# ML estimates (not calculations)

At the ML-r2SCAN shifted to the HSE06 gap level, Rb3PO3S (R3c) shows a birefringence at 589 nm of 0.06.
According to ML-r2SCAN, Ba2Ag2AsP (P321) has an average speed of sound of 2.5 km s⁻¹.